crystal; space group; case; functional; remark; result
La2Cu4Ge3Sn; P-4m2; -; ML-DFT-r2SCAN; -; max. plasma freq. 4.86 eV
triclinic Tl2HgGe2Cl6; #2; -; ML-r2SCAN shifted to the HSE06 gap+SOC; -; ideal PCE at 0.5 μm absorber thickness (direct transitions only) 7.8 %
LaNi2Si2; P4/nmm; -; ML-DFT-r2SCAN; -; ε2 at 633 nm 12.9
tetragonal Mg2Pd9Ag; #123; -; ML-DFT-r2SCAN; -; reflectivity at 450 nm 58.9 %
V6Zn3Re3Rh3W5; C2/m; -; ML-DFT-r2SCAN; -; hyperbolic window width 0.000 eV
tetragonal Rb2NaCrF6; #87; -; ML-r2SCAN+U; -; max. phonon frequency 594 cm⁻¹
trigonal InGaTeS6; #163; -; ML-DFT-r2SCAN; -; reflectivity below the band gap 0.257
monoclinic Cu3SeS2; #12; -; ML-DFT-r2SCAN; -; interband imaginary permittivity ε″ at 3 eV 2.94
orthorhombic Dy2Al3Ge4; #64; -; ML-DFT-r2SCAN; -; g(EF) 0.226 per eV per atom
triclinic Bi8O13; #1; -; ML-DFT-r2SCAN; -; Fröhlich coupling constant α for electrons 3.9
CrIn3B2Mo7Pd12; P4/mmm; -; ML-DFT-r2SCAN; -; smallest principal value of unscreened ħω_p 2.35 eV
rhombohedral germanium(II) sulfide (GeS); #160; S self-interstitial (S_i), in the growth regime where the defect forms most readily; ML-r2SCAN with HSE06 band edges; further charges may be stable; formation energy (charge -1, Fermi level at VBM) 3.05 eV
orthorhombic BaZnMnTe3; #63; T = 300 K; ML-r2SCAN+rVV10; -; four-phonon percentage of the total scattering rate of heat-carrying phonons 13.2
tetragonal Ti2Pt9Sb; #123; -; ML-DFT-r2SCAN; -; reflectivity at 633 nm 58.3 %
cubic K2O(111) on a rhombohedral KYS2(0001) substrate; -; -; ML-r2SCAN+rVV10; -; dipole potential step across the interface 1.23 eV
cubic Sc3TeSb3; #214; -; ML-DFT-r2SCAN; -; −Re(ε)/Im(ε) at a wavelength of 633 nm 0.01